amorphous Al32Se43In25; ML-DFT-r2SCAN (remark: a learned potential made the glass); ε(0) 15.0
a-Al0.45La0.25Hf0.19Si0.11O1.65; ML-DFT-r2SCAN (remark: a learned potential made the glass); ε(0) 13.9